Estimates, from a fitted model

Each compound, then its ML-estimated atomic volume [Å³]
KSm(WO4)2 13.6
LaInCo 23
Cu<sub>2</sub>BiWO<sub>6</sub> 12.6
Sr3Lu 48
Mn<sub>2</sub>P<sub>2</sub>H<sub>10</sub>CBr<sub>2</sub>O<sub>11</sub> 11.4
Ni<sub>5</sub>Mo<sub>4</sub>O<sub>12</sub>F<sub>2</sub> 10.4
DyCuRu<sub>2</sub>O<sub>8</sub> 11.7
NaCo2Se2 18.6
BaB2Ge2O8 12.4
Ba<sub>2</sub>CuFO<sub>2</sub> (space group R-3m) 22
Cd3Pt6Sc2Si4Sr3 20
Sr<sub>5</sub>Sm<sub>8</sub>Zn<sub>4</sub>O<sub>21</sub> 14.0
LaAlPd (space group Pnma) 22
SmMgIr 21
BaAs3 28
Hf<sub>0.95</sub>B<sub>12</sub>Rh<sub>0.05</sub> 7.7